Estimated by a model fitted to DFT

ZrGeTe₄(010)/GdScO₃(100) interface
functional: ML-estimated r2SCAN+rVV10
interface separation energy: 0.33 J m⁻²

monoclinic tungsten trioxide-type WO₃(010) with a Ni(001) overlayer
functional: ML-estimated r2SCAN+rVV10
remark: this method failed a lab check: a work of adhesion's change between two substrates
work of interfacial separation per unit area: 1.11 J m⁻²

P-6m2 WC(10-10) on P63/mmc CaIn2P2(0001)
functional: ML-estimated r2SCAN+rVV10
remark: this method failed a lab check: work of separation
interface separation energy: 2.3 J m⁻²

TiO₂(100) (rutile type) with a Zr(0001) overlayer
functional: ML-estimated r2SCAN+rVV10
remark: this method failed a lab check: a work of adhesion's change between two substrates
work of interfacial separation per unit area: 2.78 J m⁻²